monoclinic Cs₆Cr₂Bi₄Te₃S₉ (C2/m, No. 12) | ML-r²SCAN+rVV10 | CBM effective mass: 2.7 m_0
hexagonal Ba₃IrN₃(0001) surface (P6₃/m, No. 176) | ML-r²SCAN+rVV10 | work function φ: 2.4 eV
hexagonal Ti₄NiInN₂ (P6̄m2, No. 187) | ML-r²SCAN | ΔE_f: -1.1 eV/atom
Sr0.5Pb0.5TiO3/LaAl0.5In0.5O3 on CaHfO3(001) | an ML model of a dielectric-dependent hybrid with spin–orbit coupling (remark: this method failed a lab check) | valence band offset of Sr₀.₅Pb₀.₅TiO₃ with respect to LaAl₀.₅In₀.₅O₃: 1.1 eV
monoclinic AcYS₃ (C2, No. 5) | ML-r²SCAN+rVV10 | estimated band-gap energy: 2.2 eV
Ge₀.₃₇₅Si₀.₆₂₅/Ge₀.₆₅₆₂₅Si₀.₃₄₃₇₅, coherently strained to (110)-oriented GaAs | ML-HSE06 with spin–orbit coupling (remark: this method failed a lab check) | conduction band offset of Si₀.₃₄₃₇₅Ge₀.₆₅₆₂₅ with respect to Si₀.₆₂₅Ge₀.₃₇₅: 0.2 eV
wurtz-stannite Cu₂MgSiSe₄, Cu antisite on the Mg site (CuMg), at the defect's most favorable μ limit | ML-r²SCAN with HSE06 band edges (remark: further charges may be stable) | formation energy with the Fermi level at midgap: -0.2 eV
amorphous Al89Y11 oxide | ML-r²SCAN+rVV10 (remark: a learned potential made the glass) | per-atom formation energy: -3.3 eV/atom
triclinic Mg₈W₂Se₇S₅ (P1̄, No. 2), S interstitial (Sᵢ), at the defect's most favorable μ limit | ML-r²SCAN+rVV10 with HSE06 band edges (remark: further charges may be stable) | formation energy with the Fermi level at midgap: 2.1 eV
R3m KBrO3(11-20) on Pm-3m BaSnO3(110) | ML-r²SCAN+rVV10 with HSE06 band edges | valence band offset of KBrO₃ with respect to BaSnO₃: -0.4 eV
CuAl₂ in contact with AlGaN₂(0001̄) | ML-r²SCAN | interfacial energy: 0.0 J/m^2
orthorhombic Nb₂AsO₆F (Imma, No. 74) | ML-HSE06 with spin-orbit coupling where it matters, over all directions | CBM effective mass: 0.7 m_0